Surrogate-model predictions

wurtzite ZnO, Na_Zn-Re_Zn complex by ML-predicted HSE06 => energy released by the reaction Na_Zn(-1) + Re_Zn(+3) → Na_Zn–Re_Zn(+2) 1.39 eV
ZrO2, interstitial Ni atoms [+3], tetragonal by surrogate HSE06 => long-range migration barrier 2.23 eV